Estimates, from a fitted model

Columns: ML-estimated bulk modulus K [GPa]; ML-estimated Debye temperature [kelvin]
SmTe0.95Au0.05 | 48.6, 190
GaV3O9 | 44.9, 400
Ru0.54Cr0.46 | 249, 450
NiVSe2O7 | 57, 380
NiLiSO4 | 68, 540
Ni2La2O5 | 140, 390
ordered Sn0.7Si0.3 | 57, 260
RuReCoCr | 270, 430
Ag3Al | 103, 230
TlY2Cs3O2F8 | 39.6, 220
Eu2Ti2Si2Ge | 75, 310
Co0.2Zn0.8MnV4O8 | 170, 520
IrPb2S | 78, 140
Bi3P | 36.7, 140
BeGePtS4 | 57, 300
Co0.95Ni0.05 | 187, 450
ordered SnTe0.8Se0.2 | 40.7, 200
Nb3.9Ge0.1 | 179, 280
NbAsW2O8 | 114, 390
strontium disulfate | 28.9, 290
bismuth mononitride | 76, 240
AgMoSb | 102, 210
ReCaF9 | 21.0, 230
P-3m1 CaZn2O2 | 105, 440
Ga2VMn | 121, 400
Ni2YGe | 117, 320
N3As2 | 56, 390
ZrY6Si6O23 | 166, 600
Mg2.99Sm0.01Sb2 | 38.3, 230
K5Na3SeS3 | 23.5, 270
SeH2NF5 (P21, no. 4) | 12.4, 210
Bi2FeTeSe3 | 32.3, 160